Estimates for ideal, clean interfaces

Q: What does estimated r2SCAN+rVV10 give for Nb3Pt(100) [Pm-3n] grown on BaPd(010) [Cmcm]?
A: The separation work is 1.97 J m-2.